{"compound": "Na2Pd3S4", "space_group": "Fddd", "system": "calculated at 300 K", "method": "ML-DFT (r2SCAN)", "κL,c [W/m-K]": 0.67}
{"compound": "AcHf2AuC", "space_group": "P4/mmm", "method": "ML-DFT (r2SCAN)", "vF,rms [×10⁵ m/s]": 3.67}